Mg7Si2Sb2 [Cmm2, No. 35] was studied in ML-r2SCAN+rVV10, where its average electron effective mass equals 0.31 mₑ.